Sr$_{3}$CdCl$_{8}$ [I4/mmm, no. 139]
functional: ML-r2SCAN+rVV10
m$_{e}$* in the ab plane: 0.48 m0

ordered SiTe$_{1.25}$Se$_{0.75}$ [I-4c2, no. 120]
functional: ML-r2SCAN+rVV10
m$_{e}$* in the ab plane: 0.78 m0

Ca$_{2}$EuV$_{2}$O$_{8}$ [R-3m, no. 166]
functional: ML-r²SCAN
m$_{e}$* in the ab plane: 1.88 m0

Mn$_{2}$AtCl$_{3}$ [P-3m1, no. 164]
functional: ML-r2SCAN+U+rVV10
m$_{e}$* in the ab plane: 1.21 m0